# Output of a DFT surrogate for materials that may not exist (not calculations)

| Crystal | Symmetry | Method | ε$_s$ |
|---|---|---|---|
| Cs2Mg3Se4 | Ibam | ML-r2SCANh | 8 |